ML estimates (not simulated directly).

We ran ML-r2SCAN meta-GGA on Rb3HoCdW2O10 (space group P-4m2) and found that its spacing of the two lowest CBs is 0.15 eV.

When C10H12AgN7O3 (space group P-1) is calculated with ML-r2SCAN+rVV10, the spacing of the two lowest CBs is 0.08 eV.

When RhSeF (space group P63mc) is calculated with ML-r2SCAN+rVV10, the spacing of the two lowest CBs is 0.47 eV.

We ran ML-r2SCAN+rVV10 on Ca3BaTe2O2 (space group C222) and found that its spacing of the two lowest CBs is 0.47 eV.

We ran ML-r2SCAN meta-GGA on CuAl2TlS4 (space group Cmcm) and found that its spacing of the two lowest CBs is 0.07 eV.

We ran ML-r2SCAN+rVV10 on Sr3Ba2P10Se12S8 (space group P1) and found that its spacing of the two lowest CBs is 0.12 eV.

We ran ML-r2SCAN meta-GGA on TiLa3Li3Se8 (space group R-3m) and found that its spacing of the two lowest CBs is 0.04 eV.

When AlLiSCl3 (space group P21/c) is calculated with ML-r2SCAN+rVV10, the spacing of the two lowest CBs is 0.02 eV.